# Machine-learning estimates

[ML-r2SCAN meta-GGA] lanthanum fluoride (LaF3) (I4/mmm): electronic contribution to the dielectric constant from r2SCAN = 2.59